Estimates, from a fitted model

# ML-estimated highest Raman-active frequency [cm^-1]; ML-estimated thermal conductivity [W/(m K)]
PbLu2S4: 308, 1.38
RbN (I41/acd): 1409, 1.52
NaBrO2 (sodium bromite): 746, 1.72
HoAsSe4 (I41/amd): 282, 1.57
Bi6Al5Y3Gd2O24: 803, 1.61
BiPrO3: 586, 1.27
Sr3P4H6O16: 2390, 1.47
NaBrCl6: 429, 0.78
Er2O2Se0.8S0.2: 512, 3.75
FeCu2P2S6: 579, 2.04
Sn2KF9: 670, 2.56
CeBi2Au: 130, 11.1
Yb(HoO2)3: 646, 4.91
Rb2.96Ag0.04NbO8: 858, 1.02
Cd2Se6CuTe: 237, 0.71
SmNaSe2: 179, 2.39
Mo2SO6: 1032, 3.40
AuNb14S2: 364, 6.5
Nd2MgTiO6 (neodymium magnesium titanate) (P21/c): 712, 3.10
Co2FeS4: 388, 5.3
Ir2Mg5F18: 675, 3.39
Ni0.382Mn0.1Fe2.508O4: 675, 7.2
TiFeBi0.95Sm0.05PbO6: 707, 1.69
CoMnEu2O6: 623, 2.97
RbB0.01Sb0.99Te2: 201, 0.58
Ti4Ca2Mn3As2O18: 874, 1.91
Li2Co(MoSe4)2: 401, 1.64
Ti0.99Sm0.01GeO4: 865, 4.43
La5Si2.4Al0.6: 284, 0.99
Sr0.8Ca0.2O: 376, 4.81
Ge0.79Mn0.21: 267, 10.4
CdSrSb2: 160, 1.09